Estimates from a network trained on simulations for known or invented materials:

At the ML-PBEsol level, CuVSi₂ (P4/nmm, #129) shows a volume per atom of 12.3 A^3/atom.
According to ML-HSE06, SnRb₄GeSi₂ (I4̄, #82) has a volume per atom of 38.1 A^3/atom.